Machine-learning estimates for known or invented materials (not first-principles results):

Al3In3Sn2PbO15 in Pmm2
functional: ML-r2SCAN+rVV10
mean electron effective mass: 0.32 electron masses

NbC/ZnO(0001̄) interface
functional: ML-r²SCAN
interface energy: -1.56 J/m²

sodium cobalt oxide in Pna2₁, no. 33
functional: ML-r2SCAN+U
estimated band gap: 1.54 eV

amorphous tantalum silicon lanthanum oxide (Ta₀.₇₁Si₀.₁₉La₀.₁O₂.₃₀₅)
functional: an ML model of a learned potential
density: 5.94 g/cm³